Task: estimate the ML-r²SCAN result for C8H10CuNS (R3, rhombohedral).
Answer: r2SCAN band gap without spin-orbit coupling 2.5 eV

Q: What does ML-r²SCAN give for Li2UBe2F8 (Amm2)?
A: The r2SCAN band gap without spin-orbit coupling is 1.0 eV.

Task: estimate the ML-r²SCAN result for silver indium sulfide (AgIn5S8) (P-42m, tetragonal).
Answer: r2SCAN band gap without spin-orbit coupling 1.0 eV

Task: estimate the ML-r²SCAN result for W8H10I14O4 (P-1, triclinic).
Answer: r2SCAN band gap without spin-orbit coupling 1.2 eV

Task: estimate the ML-r²SCAN result for N9H14Br4 (P-1, triclinic).
Answer: r2SCAN band gap without spin-orbit coupling 2.2 eV

Task: estimate the ML-r²SCAN result for PdTe3O8 (Ia-3, cubic).
Answer: r2SCAN band gap without spin-orbit coupling 1.9 eV

Task: estimate the ML-r²SCAN result for Re15F14O6 (P21, monoclinic).
Answer: r2SCAN band gap without spin-orbit coupling 0.8 eV

Task: estimate the ML-r²SCAN result for Th3SiS8 (I-42m).
Answer: r2SCAN band gap without spin-orbit coupling 2.5 eV

Task: estimate the ML-r²SCAN result for potassium osmium oxide (K2OsO4) (P-1, triclinic).
Answer: r2SCAN band gap without spin-orbit coupling 1.2 eV

Q: What does ML-r²SCAN give for BaMgH6 (R-3m)?
A: The r2SCAN band gap without spin-orbit coupling is 2.7 eV.

Q: What does ML-r²SCAN give for gallium oxide (GaO2) (P63mc, hexagonal)?
A: The r2SCAN band gap without spin-orbit coupling is 1.5 eV.

Q: What does ML-r²SCAN give for CsCaSm3Bi2S10 (P-1, triclinic) (remark: 4f levels left out)?
A: The r2SCAN band gap without spin-orbit coupling is 1.7 eV.

Q: What does ML-r²SCAN give for H19C13N3O2 (Pc, monoclinic)?
A: The r2SCAN band gap without spin-orbit coupling is 3.2 eV.

Task: estimate the ML-r²SCAN result for Y2GaCuSe4 (P3m1).
Answer: r2SCAN band gap without spin-orbit coupling 1.1 eV

Q: What does ML-r²SCAN give for sodium silver oxide (Na3AgO2) (Pnma, orthorhombic)?
A: The r2SCAN band gap without spin-orbit coupling is 1.9 eV.

Task: estimate the ML-r²SCAN result for Cs2Mo3O10 (C2/c).
Answer: r2SCAN band gap without spin-orbit coupling 4.0 eV

Task: estimate the ML-r²SCAN result for Cd5PI3Cl4 (P21, monoclinic).
Answer: r2SCAN band gap without spin-orbit coupling 2.4 eV

Q: What does ML-r²SCAN give for HfS2Br2 (C2/m, monoclinic)?
A: The r2SCAN band gap without spin-orbit coupling is 1.9 eV.

Task: estimate the ML-r²SCAN result for barium calcium sulfide (Ba3CaS4) (P4/mmm, tetragonal).
Answer: r2SCAN band gap without spin-orbit coupling 2.4 eV

Q: What does ML-r²SCAN give for CsAg3Ni4F12 (Im-3)?
A: The r2SCAN band gap without spin-orbit coupling is 2.3 eV.

Q: What does ML-r²SCAN give for C6H8AgN3O2 (P21, monoclinic)?
A: The r2SCAN band gap without spin-orbit coupling is 3.6 eV.

Task: estimate the ML-r²SCAN result for potassium sodium platinum oxide (K2Na2PtO4) (C2/m, monoclinic).
Answer: r2SCAN band gap without spin-orbit coupling 0.9 eV

Q: What does ML-r²SCAN give for C3H5FO3 (P21/c, monoclinic)?
A: The r2SCAN band gap without spin-orbit coupling is 6.1 eV.

Q: What does ML-r²SCAN give for lanthanum oxide (LaO2) (I-43d, cubic)?
A: The r2SCAN band gap without spin-orbit coupling is 3.4 eV.